Task: estimate the ML-r²SCAN+rVV10 result for SrLa2InO (space group P4/mmm).
Answer: sunlight absorbed by an opaque piece 45.9 %

Task: estimate the ML-r2SCAN meta-GGA result for CaZn9Pd2Rh (space group C2/m).
Answer: sunlight absorbed by an opaque piece 28.2 %

Task: estimate the ML-r2SCAN meta-GGA result for NMo<sub>3</sub> (space group Cmmm).
Answer: sunlight absorbed by an opaque piece 36.1 %

Task: estimate the ML-r2SCAN meta-GGA result for AgPdAs<sub>2</sub> (space group P-3m1).
Answer: sunlight absorbed by an opaque piece 33.4 %

Task: estimate the ML-r2SCAN meta-GGA result for GaAu<sub>4</sub>Mg<sub>2</sub> (space group C2/m).
Answer: sunlight absorbed by an opaque piece 25.3 %

Task: estimate the ML-r²SCAN+rVV10 result for RuBa (space group P6<sub>3</sub>/mmc).
Answer: sunlight absorbed by an opaque piece 53.3 %

Task: estimate the ML-r2SCAN meta-GGA result for Cu3TaMn (space group C2/m).
Answer: sunlight absorbed by an opaque piece 41.0 %

Task: estimate the ML-r2SCAN meta-GGA result for In<sub>3</sub>ZnMg<sub>4</sub>Y<sub>24</sub>La<sub>3</sub> (space group Amm2).
Answer: sunlight absorbed by an opaque piece 40.5 %

Task: estimate the ML-r2SCAN meta-GGA result for Ir<sub>8</sub>Y (space group I4/mmm).
Answer: sunlight absorbed by an opaque piece 26.4 %

Q: What does ML-r2SCAN meta-GGA give for NbAs (space group P-6m2)?
A: The sunlight absorbed by an opaque piece is 49.5 %.

Task: estimate the ML-r2SCAN meta-GGA result for Ga<sub>5</sub>CoRh (space group P4/mmm).
Answer: sunlight absorbed by an opaque piece 39.7 %

Task: estimate the ML-r2SCAN meta-GGA result for Ba2Au3VGa4 (space group P-4m2).
Answer: sunlight absorbed by an opaque piece 40.5 %

Q: What does ML-r2SCAN meta-GGA give for Rh4Ga (space group I4/m)?
A: The sunlight absorbed by an opaque piece is 26.1 %.

Q: What does ML-r2SCAN meta-GGA give for Nb<sub>2</sub>HfSiGe (space group P4/mbm)?
A: The sunlight absorbed by an opaque piece is 44.0 %.

Task: estimate the ML-r2SCAN meta-GGA result for Pt<sub>5</sub>AlNi<sub>2</sub>Mg<sub>2</sub> (space group P4/mbm).
Answer: sunlight absorbed by an opaque piece 35.6 %

Task: estimate the ML-r2SCAN meta-GGA result for La3Au11 (space group Immm).
Answer: sunlight absorbed by an opaque piece 39.0 %